Estimated by a model fitted to DFT

interface between Nb (110) and Bi2O3 (−101) by ML-predicted r2SCAN+rVV10 (remark: this method failed a lab check: a work of adhesion's change between two substrates) → interfacial work of separation 2.6 J/m^2
palmierite-type Sr3V2O8 (0001) with a cubic CaS (100) overlayer by ML-predicted r2SCAN+rVV10 → interfacial work of separation 0.6 J/m^2
interface between CuAu (101) and corundum-structured Al2O3 (11−20) by ML-predicted r2SCAN+rVV10 (remark: this method failed a lab check: a work of adhesion's change between two substrates) → interfacial work of separation 1.2 J/m^2
δ-ZnCl2 (010) with a cubic BaSnO3 (110) overlayer by ML-predicted r2SCAN+rVV10 → interfacial work of separation 1.3 J/m^2
monoclinic Al2O3 (100) with an orthorhombic YSi (010) overlayer by ML-predicted r2SCAN+rVV10 (remark: this method failed a lab check: work of separation) → interfacial work of separation 0.6 J/m^2
Pm-3m CoAl(110) on P63/mmc ZrNi3(10-10) by ML-predicted r2SCAN+rVV10 → interfacial work of separation 4.1 J/m^2
P4/mmm CoPt(100) on P6/mmm LaGa2(10-11) by ML-predicted r2SCAN+rVV10 → interfacial work of separation 3.4 J/m^2
cubic ScSb (100) with an AlB2-type YSi2 (11-20) overlayer by ML-predicted r2SCAN+rVV10 → interfacial work of separation 1.1 J/m^2
orthorhombic Cu2GeTe3 (010) with a cubic NbO (100) overlayer by ML-predicted r2SCAN+rVV10 → interfacial work of separation 2 J/m^2
tetragonal HfSiS (001) with a tetragonal Hf3Ge (100) overlayer by ML-predicted r2SCAN+rVV10 → interfacial work of separation 1.8 J/m^2
perovskite Ti3AlN (111) with a MAX-phase Zr2InN (0001) overlayer by ML-predicted r2SCAN+rVV10 → interfacial work of separation 4.4 J/m^2
tetragonal TiAlN2 (001) [rock salt (100)] with a β-Mn-type Mo3Al2C (100) overlayer by ML-predicted r2SCAN+rVV10 → interfacial work of separation 3.9 J/m^2
monoclinic Ta6S (001) with a tetragonal MoO2 (101) overlayer by ML-predicted r2SCAN+rVV10 → interfacial work of separation 3.9 J/m^2
hexagonal PdTe (10-11) with a hexagonal YCu5 (10-10) overlayer by ML-predicted r2SCAN+rVV10 → interfacial work of separation 2.4 J/m^2
P-6m2 WC(10-11) on Cmcm CaTi2O4(010) by ML-predicted r2SCAN+rVV10 → interfacial work of separation 2.9 J/m^2
cubic GeTe (100) with a cubic ScSb (100) overlayer by ML-predicted r2SCAN+rVV10 (remark: this method failed a lab check: work of separation) → interfacial work of separation 1.2 J/m^2
cubic PbS (110) with a monoclinic Co2Al9 (101) overlayer by ML-predicted r2SCAN+rVV10 (remark: this method failed a lab check: work of separation) → interfacial work of separation 1.3 J/m^2
Cmcm ZrSi2(021) on R-3m HgIn(01-12) by ML-predicted r2SCAN+rVV10 → interfacial work of separation 1.3 J/m^2
I-43m Pd16S7(110) on Pm-3m HfRu(110) by ML-predicted r2SCAN+rVV10 → interfacial work of separation 3.7 J/m^2
orthorhombic AuSn4 (001) with a tetragonal FePt (100) overlayer by ML-predicted r2SCAN+rVV10 → interfacial work of separation 2.9 J/m^2
hexagonal BaAgP (10-10) with a NaCl-type ThGe (100) overlayer by ML-predicted r2SCAN+rVV10 (remark: this method failed a lab check: work of separation) → interfacial work of separation 1.3 J/m^2
P63mc MgTe(10-10) on Pmmn CrSBr(001) by ML-predicted r2SCAN+rVV10 → interfacial work of separation 0.2 J/m^2
Fd-3m LaPt2(110) on C2/c Pd5B2(100) by ML-predicted r2SCAN+rVV10 → interfacial work of separation 2.7 J/m^2
R3m NiS(11-20) on P212121 BaSiO3(001) by ML-predicted r2SCAN+rVV10 (remark: this method failed a lab check: work of separation) → interfacial work of separation 0.6 J/m^2
monoclinic As2Se3 (010) with a tetragonal Cu2HgGeS4 (110) overlayer by ML-predicted r2SCAN+rVV10 → interfacial work of separation 0.4 J/m^2
Fm-3m K2PtCl6(100) on Pnma BaBr2(100) by ML-predicted r2SCAN+rVV10 → interfacial work of separation 0.3 J/m^2
interface between Pt (111) and MoSi2 (001) by ML-predicted r2SCAN+rVV10 (remark: this method has passed no lab check, and failed one on pairs that react) → interfacial work of separation 4.9 J/m^2
cubic RuAl (110) with a hexagonal AlB2 (0001) overlayer by ML-predicted r2SCAN+rVV10 → interfacial work of separation 4.5 J/m^2
tetragonal Ba2SnO4 (001) with a monoclinic As2Se3 (010) overlayer by ML-predicted r2SCAN+rVV10 → interfacial work of separation 0.4 J/m^2
β-TeO3 (10-11) with a hexagonal Hf2S (0001) overlayer by ML-predicted r2SCAN+rVV10 (remark: this method failed a lab check: work of separation) → interfacial work of separation 8.7 J/m^2
interface between Sc (0001) and polar orthorhombic hafnia-structured ZrO2 (210) by ML-predicted r2SCAN+rVV10 (remark: this method failed a lab check: a work of adhesion's change between two substrates) → interfacial work of separation 2.2 J/m^2
P63/mmc Ru(0001) on Cmcm Pd3Te2(010) by ML-predicted r2SCAN+rVV10 → interfacial work of separation 2.8 J/m^2